Estimates, from a fitted model

Columns: ML-estimated linear expansion coefficient [10⁻⁶/K]; ML-estimated bulk modulus B [GPa]; ML-estimated volume per atom [Å³]; ML-estimated formation enthalpy per atom [eV/atom]
Al0.8In3.2Zr3S12 [R-3] | 10.8 45.8 22.8 -1.27
KZr2PrO6 | 7.7 147 14.00 -3.57
Mn0.969Ti3S5.97O0.03 | 14.6 66 18.06 -1.47
YbRu3 | 10.0 197 15.85 -0.12
Li2ZnP2O7 | 13.7 63 11.22 -2.54
CaSiPd2 | 15.2 94 18.21 -0.82
V2B4O11 | 17.5 32.3 11.82 -2.48
TiYInC | 10.0 107 17.74 -0.64
MnCoW2O9 | 8.6 143 11.19 -2.01
Ca2K6Se7Sr2 | 23.7 27.4 32.7 -1.74
Nb0.2Ta0.8C0.98 | 7.2 336 10.96 -0.74
Sm2C3O9 | 14.4 82 11.98 -2.52
In6As | 21.3 40.5 26.9 -0.06
Mn2NbRhO6 | 8.2 166 11.14 -2.09
Hf6N | 7.0 138 19.34 -0.65
TiC0.288N0.672 | 8.8 284 9.81 -1.61
GaO [P-6m2] | 8.0 77 14.47 -2.00
TlAgRuC | 11.2 102 16.48 0.42
PrBe13 | 8.4 111 9.96 -0.15
Ba2MnB2Au5 | 14.0 81 20.0 -0.37
OHf4 | 8.2 149 18.09 -1.23
TiC2 | 8.0 214 9.55 -0.37
Fe1.22Mo0.78S3 | 14.3 60 16.94 -0.69
Al2.01SiO5.37F0.63H0.43 [Pnma] | 6.7 164 9.48 -3.25
K2Ni2(SeO4)3 [P2_13] | 20.8 40.8 14.10 -1.23
Zr4InC3 | 7.7 162 15.50 -0.98
BeWO4 | 6.7 174 10.04 -2.51
NaGd(WO4)2 | 11.8 107 12.81 -2.68
NbBr3O | 25.2 16.1 26.7 -1.53
PbTi0.94V0.06S3 [P4mm] | 13.2 34.6 22.0 -1.06
Hf4AlO3 [P63/mmc] | 8.8 201 13.75 -2.20
CaH3Li [Pm-3m] | 23.1 43.7 9.82 -0.59